{"compound": "In2Al2GeTe4", "space_group": "C2", "method": "ML-r²SCAN+rVV10", "rigidity modulus [GPa]": 19.3}
{"compound": "KCuNO3", "space_group": "Cmce", "method": "ML-r2SCAN meta-GGA", "rigidity modulus [GPa]": 12.4}
{"compound": "Hf3Rh4", "space_group": "I4/mmm", "method": "ML-r2SCAN meta-GGA", "rigidity modulus [GPa]": 47.3}
{"compound": "Ca2Ta7Ni2W5", "space_group": "P6/m", "method": "ML-r2SCAN meta-GGA", "rigidity modulus [GPa]": 58}
{"compound": "Zr5C4", "space_group": "Amm2", "method": "ML-r2SCAN meta-GGA", "rigidity modulus [GPa]": 135}
{"compound": "Y11Si12SbO48", "space_group": "Cm", "method": "ML-r²SCAN+U", "rigidity modulus [GPa]": 60}
{"compound": "SrY2In3", "space_group": "P4/mmm", "method": "ML-r2SCAN meta-GGA", "rigidity modulus [GPa]": 23.0}
{"compound": "YCu4P2Se10", "space_group": "Pnnm", "method": "ML-r²SCAN+rVV10", "rigidity modulus [GPa]": 19.9}
{"compound": "Sc6Ni5Ru", "space_group": "R-3m", "method": "ML-DFT (PBEsol)", "rigidity modulus [GPa]": 49}
{"compound": "BaCo2Si2", "space_group": "I4/mmm", "method": "ML-r2SCAN meta-GGA", "rigidity modulus [GPa]": 50}
{"compound": "Mg3In2CoPd6", "space_group": "R-3m", "method": "ML-r2SCAN meta-GGA", "rigidity modulus [GPa]": 36.8}
{"compound": "WCu7", "space_group": "Fm-3m", "method": "ML-r2SCAN meta-GGA", "rigidity modulus [GPa]": 59}
{"compound": "Hf6Sc5Si6AgPd6", "space_group": "I4/m", "method": "ML-r²SCAN+rVV10", "rigidity modulus [GPa]": 62}
{"compound": "CrV2O6", "space_group": "C2", "method": "ML-r²SCAN+U", "rigidity modulus [GPa]": 38.0}
{"compound": "NbNi7", "space_group": "Cmmm", "method": "ML-r2SCAN meta-GGA", "rigidity modulus [GPa]": 91}
{"compound": "AgLiHfO3", "space_group": "Ama2", "method": "ML-r2SCAN meta-GGA", "rigidity modulus [GPa]": 40.5}
{"compound": "Sn2Ge3Pd3PtRh3", "space_group": "P-31m", "method": "ML-r2SCAN meta-GGA", "rigidity modulus [GPa]": 44.8}
{"compound": "Ba3Sr3Zn4S3O13", "space_group": "P-43m", "method": "ML-r2SCAN meta-GGA", "rigidity modulus [GPa]": 39.6}
{"compound": "Cu3GaO3", "space_group": "P1", "method": "ML-r2SCAN meta-GGA", "rigidity modulus [GPa]": 25.6}
{"compound": "LaSi4B4", "space_group": "P-1", "method": "ML-r2SCAN meta-GGA", "rigidity modulus [GPa]": 93}
{"compound": "Y6Zn13Ni11Rh2Au9", "space_group": "I4", "method": "ML-r2SCAN meta-GGA", "rigidity modulus [GPa]": 38.4}
{"compound": "La4SiPSe2", "space_group": "P2/m", "method": "ML-r²SCAN+rVV10", "rigidity modulus [GPa]": 41.5}
{"compound": "CaZrNb2O8", "space_group": "P2_1/m", "method": "ML-r2SCAN meta-GGA", "rigidity modulus [GPa]": 56}
{"compound": "YPd2In4", "space_group": "P4/mmm", "method": "ML-r2SCAN meta-GGA", "rigidity modulus [GPa]": 37.8}
{"compound": "NiAuSn2", "space_group": "Pmmn", "method": "ML-r2SCAN meta-GGA", "rigidity modulus [GPa]": 37.3}
{"compound": "GeSiSe", "space_group": "Pnna", "method": "ML-r²SCAN+D4", "rigidity modulus [GPa]": 20.4}
{"compound": "Hg9Ca11Te16S4", "space_group": "I-4", "method": "ML-r²SCAN+rVV10", "rigidity modulus [GPa]": 12.4}
{"compound": "copper germanium sulfide", "space_group": "Cmc2_1", "method": "ML-r2SCAN meta-GGA", "rigidity modulus [GPa]": 36.9}
{"compound": "HfCo2MoRe4", "space_group": "I4/mmm", "method": "ML-r2SCAN meta-GGA", "rigidity modulus [GPa]": 115}
{"compound": "Ba2Ca8Mg", "space_group": "C2/m", "method": "ML-r2SCAN meta-GGA", "rigidity modulus [GPa]": 7.4}
{"compound": "Rb2Y2NpS6", "space_group": "C2/m", "method": "ML-r²SCAN+rVV10", "rigidity modulus [GPa]": 20.8}
{"compound": "CaCd3N3", "space_group": "P21/m", "method": "ML-r2SCAN meta-GGA", "rigidity modulus [GPa]": 37.2}